Surrogate-model predictions

MgPd (111) [Pm-3m]/ZnSe (111)A [F-43m] | ML-predicted r2SCAN+rVV10 (remark: this method failed a lab check: work of separation) | work of separation: 1.33 J m-2
Zn (10-10) [P6_3/mmc]/MoGe2 (001) [Pnma] | ML-predicted r2SCAN+rVV10 | work of separation: 2.72 J m-2
Cu (111)/B-terminated AlB2 (0001) | ML-predicted r2SCAN+rVV10 (remark: this method has passed no lab check, and failed one on pairs that react) | work of separation: 3.16 J m-2
CdZnTe2 (112) [P-4m2] [zincblende (110)]/RbSmO2 (0001) [R-3m] | ML-predicted r2SCAN+rVV10 | work of separation: 0.29 J m-2
La(111) on Ga2O3(100) (β-gallia structure) | ML-predicted r2SCAN+rVV10 (remark: this method failed a lab check: a work of adhesion's change between two substrates) | work of separation: 1.53 J m-2
Ti (0001)/Zr-terminated Zr2SnC (0001) | ML-predicted r2SCAN+rVV10 (remark: this method has passed no lab check, and failed one on pairs that react) | work of separation: 3.91 J m-2
TaN (100) [Fm-3m]/Ba3SiO5 (001) [I4/mcm] | ML-predicted r2SCAN+rVV10 (remark: this method failed a lab check: work of separation) | work of separation: 1.41 J m-2
ZrTe (11-20) [P-6m2]/RuSb2 (010) [Pnnm] | ML-predicted r2SCAN+rVV10 (remark: this method failed a lab check: work of separation) | work of separation: 1.33 J m-2
CdSe (110) [F-43m]/Ca2Si (100) [Pnma] | ML-predicted r2SCAN+rVV10 | work of separation: 1.22 J m-2
Pnnm CrB4(100) on Im-3m Fe(100) | ML-predicted r2SCAN+rVV10 | work of separation: 6 J m-2
TiAl (101)/CaMoO4 (112) | ML-predicted r2SCAN+rVV10 (remark: this method failed a lab check: a work of adhesion's change between two substrates) | work of separation: 1.75 J m-2
P63/mmc Na3Sb(0001) on Pnma GdGaO3(110) | ML-predicted r2SCAN+rVV10 | work of separation: 1.09 J m-2